Al2ZnPt8 [C2/m]
functional: ML-DFT (r2SCAN)
shear modulus: 63 GPa

SiSb [Cm]
functional: ML-r²SCAN and r²SCAN+rVV10
ε_∞: 11

YLu/a-Al2O3 interface
functional: ML-DFT (r2SCAN)
remark: a learned potential made the glass
work of separation W_sep without relaxation: 4.3 J m-2

RuLiAlO4 [P21]
functional: ML-r²SCAN+U
remark: without LO-TO splitting
highest Γ-point phonon frequency: 768 cm-1

Na4Ni9O11 [P1]
functional: ML-r²SCAN+U+rVV10
K_0: 157 GPa

Cu(111) with an InS(010) overlayer, fit 2
functional: ML-r²SCAN+rVV10
remark: this method failed a lab check
work of separation: 1.8 J m-2

FeB4 on c-BN(001)
functional: ML-DFT (r2SCAN)
interfacial energy γ: 4.1 J m-2

CuZn on top of Si(001), with segregated Mg
functional: ML-DFT (r2SCAN)
interfacial energy γ: 1.0 J m-2

Hf3Sc3Si2Ge2 [P6/mmm]
functional: ML-DFT (r2SCAN)
K_0: 114 GPa

CdO(100)/tetragonal PbTiO3(100) interface
functional: ML-r²SCAN+rVV10 with HSE06 band edges
VBM of CdO relative to PbTiO3: -0.5 eV

ZrPtGe(001) on a SrMg2Bi2(0001) substrate
functional: ML-r²SCAN+rVV10 with HSE06 band edges
remark: this method failed a lab check
n-SBH: 0.6 eV

PbSn7Np8Cl48 [R-3]
functional: ML-r²SCAN+rVV10
effective hole mass: 10 m_0